Estimates for ideal, clean interfaces

Formula  Functional  Remark  Work of separation W_sep [J/m2]
Fm-3m Rh(100) on Pnma SrNbO3(010)  ML-predicted r2SCAN+rVV10  -  3.1
ZnP2(001) deposited on AlP(110)  ML-predicted r2SCAN+rVV10  -  0.6
ZrB12(111) deposited on MgAu(111)  ML-predicted r2SCAN+rVV10  -  2.6
Ta(110) deposited on Sr2Sn(001)  ML-predicted r2SCAN+rVV10  this method failed a lab check: work of separation  1.8
NbP(001) deposited on SiO2(100) (P41212)  ML-predicted r2SCAN+rVV10  this method failed a lab check: work of separation  2.9
V3Sb(110) deposited on CsGeI3(11-20)  ML-predicted r2SCAN+rVV10  this method failed a lab check: work of separation  2.2
AuSn(10-10) deposited on WN(10-10)  ML-predicted r2SCAN+rVV10  -  0.9
Os(10-10) deposited on VB(010)  ML-predicted r2SCAN+rVV10  -  6
TaAs(103) deposited on Ti4O5(101)  ML-predicted r2SCAN+rVV10  -  2.8
CrB4(101) deposited on MoN(10-10)  ML-predicted r2SCAN+rVV10  -  3.9
C2/m TaAs2(20-1) on P-4m2 InGaAs2(100) [zincblende (110)]  ML-predicted r2SCAN+rVV10  this method failed a lab check: work of separation  1
CaAg(111) deposited on KDyS2(10-14)  ML-predicted r2SCAN+rVV10  this method failed a lab check: work of separation  1